# Learned estimates of DFT results for materials that may not exist (not calculations)

Crystal	Space group	Method	Polaron binding energy E_pol (electron) [meV]
NaTmSe2	R-3m	ML-r2SCAN	50
La2Zr2O5S2	I4/mmm	ML-r2SCAN	133
thallium selenite (Tl2SeO3)	P3m1	ML-r2SCAN+rVV10 and r2SCAN	77
Be2SnSiP4	I-4	ML-r2SCAN+rVV10 and r2SCAN	8